Estimated by a model fitted to DFT

crystal & theory & W$_{sep}$ [J/m²] \\
\hline
SrCN$_2$ (01$\bar{1}$2)/BaHfN$_2$ (001) interface & ML-estimated r²SCAN+rVV10 & 0.81 \\
Cc Cu2SiS3(010) on P4/nmm LaOF(100) & ML-estimated r²SCAN+rVV10 & 0.63 \\